Crystal, Method, Remark, Barrier height ΦBn [eV]
Pm-3m TmTl(100) on Fm-3m KF(100), ML-r2SCAN+rVV10 with HSE06 band edges, this method failed a lab check; 4f levels left out, 0.33
CaCu5-type ThIr5(0001)/rhombohedral LaCuO2(01-12) interface, ML-r2SCAN+rVV10 with HSE06 band edges, this method failed a lab check, 1.76
fcc Ag(110)/β-Ag2MoO4(111) interface, ML-r2SCAN+rVV10 with HSE06 band edges, this method failed a lab check, 1.72
fluorite-type PtIn2(111)/half-Heusler HoNiSb(110) interface, ML-r2SCAN+rVV10 with HSE06 band edges, this method failed a lab check; 4f levels left out, 0.27
cubic TaC(100)/SrAgSb(10-10) [P63/mmc] interface, ML-r2SCAN+rVV10 with HSE06 band edges, this method failed a lab check, 0.60
orthorhombic AuSn4(001)/hexagonal Li3As(10-10) interface, ML-r2SCAN+rVV10 with HSE06 band edges, this method failed a lab check, 0.35
fcc Ag(110)/hexagonal GaN(0001)A interface, ML-r2SCAN+rVV10 with HSE06 band edges, this method failed a lab check, 1.03
fcc Ag(100)/hexagonal LaBr3(10-10) interface, ML-r2SCAN+rVV10 with HSE06 band edges, this method failed a lab check, 0.94
Fm-3m Al(100) on P63/mmc CaIn2P2(0001), ML-r2SCAN+rVV10 with HSE06 band edges, this method failed a lab check, 1.08
Fm-3m Ir(100) on Ia-3 Y2O3(110), ML-r2SCAN+rVV10 with HSE06 band edges, this method failed a lab check, 2.47
hexagonal MoC(11-20)/hexagonal Si3N4(0001) interface, ML-r2SCAN+rVV10 with HSE06 band edges, this method failed a lab check, 3.93
hexagonal Zr(10-11)/cubic LuNiSb(110) interface, ML-r2SCAN+rVV10 with HSE06 band edges, this method failed a lab check, 0.23